crystal, symmetry, functional, remark, result
Ni2B on AlSb(001), -, ML-DFT (r2SCAN), -, interface energy 0.85 J/m²
Cd in Ti at 550 K, -, ML-DFT (r2SCAN), -, free energy of segregation to grain boundaries -0.26 eV
K₃SnSb₃, Cm, ML-r2SCAN+rVV10, -, estimated band gap 0.07 eV
ZnCuS, Pnma, ML-DFT (r2SCAN), -, mean linear thermal expansion at 300 K 16.8 ppm/K
Ba2Sr2BeO5, Cmcm, ML-hybrid DFT (HSE06), -, electronic permittivity 3.48
Cu₂GeTe₂Se, Cc, ML-DFT (r2SCAN), -, shear modulus 26.5 GPa
Mn₃ScN₃, P6₃/mmc, ML-DFT (r2SCAN), -, shear modulus 90 GPa
CdAu2SnS4, P-42c, ML-r2SCAN+rVV10, -, mean lattice thermal conductivity with one isotope of each element at 300 K by the Boltzmann equation in r2SCAN 1.46 W/(m K)
"Ge₀.₉₃₇₅Sn₀.₀₆₂₅/Si₀.₅Ge₀.₄₀₆₂₅Sn₀.₀₉₃₇₅ heterojunction, strained to Ge (001)", -, ML-HSE06 with spin–orbit coupling, this method failed a lab check, hole barrier from the first layer into the second 0.39 eV
Ca₄SnTe₅, P2₁/m, ML-r2SCANh, -, formation energy -1.62 eV/atom
melt-quenched amorphous Zr₀.₅₉Ba₀.₄₁O₁.₅₉, -, ML-r2SCAN+rVV10, a learned potential made the glass, density 5.29 g/cm³
In₃AsS₆, Cm, ML-hybrid DFT (HSE06), -, estimated band gap 1.64 eV
TiV₂(112̄3) slab, P6₃/mmc, ML-DFT (r2SCAN), -, surface energy 2.39 J/m2
melt-quenched amorphous As₇Ga₁₀S₈₃, -, ML-r2SCAN+D3, a learned potential made the glass, estimated gap without tail states 1.84 eV
"GaAs₀.₇₅P₀.₂₅/In₀.₇₅Ga₀.₂₅As₀.₂₅P₀.₇₅ heterojunction, strained to In₀.₄₃₇₅Ga₀.₅₆₂₅As (110)", -, ML-HSE06 with spin–orbit coupling, this method failed a lab check, hole barrier from the first layer into the second 0.34 eV
Ir3Cu4Au2, C2/m, ML-DFT (r2SCAN), -, formation energy 0.08 eV/atom